Machine-learning estimates, not calculations

| Compound | Theory | Remark | Result |
|---|---|---|---|
| tetragonal barium peroxide (001) covered by cubic copper(I) iodide (100) | ML-r²SCAN+rVV10 | - | work of separation (WoS) 0.37 J m-2 |
| cubic YNiSb(110) covered by cubic YAg(110) | ML-r²SCAN+rVV10 | this method failed a lab check: work of separation | work of separation (WoS) 2.18 J m-2 |
| Ni(111) on PtSi(210) (MnP structure) | ML-r²SCAN+rVV10 | this method has passed no lab check, and failed one on pairs that react | interfacial cleavage energy 3.04 J m-2 |
| rhombohedral germanium telluride (11-20) covered by orthorhombic barium cerate (010) | ML-r²SCAN+rVV10 | - | work of separation (WoS) 0.76 J m-2 |
| hexagonal molybdenum mononitride (10-11) covered by hexagonal ytterbium disilicide (11-21) | ML-r²SCAN+rVV10 | - | work of separation (WoS) 2.45 J m-2 |
| P6/mmm TiB2(0001) on R-3c Ti2O3(0001) | ML-r²SCAN+rVV10 | - | work of separation (WoS) 3.71 J m-2 |
| monoclinic aluminum niobate (110) covered by cubic Cu<sub>3</sub>VS<sub>4</sub>(110) | ML-r²SCAN+rVV10 | - | work of separation (WoS) 0.69 J m-2 |
| orthorhombic CaAg(010) covered by orthorhombic nickel monoboride (111) | ML-r²SCAN+rVV10 | - | work of separation (WoS) 2.1 J m-2 |
| rhombohedral Ge<sub>4</sub>As<sub>2</sub>Te<sub>7</sub>(0001) covered by trigonal strontium metaantimonate (11-20) | ML-r²SCAN+rVV10 | - | work of separation (WoS) 0.42 J m-2 |
| orthorhombic ruthenium diboride (001) covered by rhombohedral nickel carbide (10-14) | ML-r²SCAN+rVV10 | - | work of separation (WoS) 4.71 J m-2 |
| Hf-ended strontium hafnate (101) covered by rhenium(0001) | ML-r²SCAN+rVV10 | this method failed a lab check: a work of adhesion's change between two substrates | interfacial cleavage energy 1.52 J m-2 |
| tetragonal indium bismuthide (001) covered by cubic palladium(111) | ML-r²SCAN+rVV10 | - | work of separation (WoS) 1.82 J m-2 |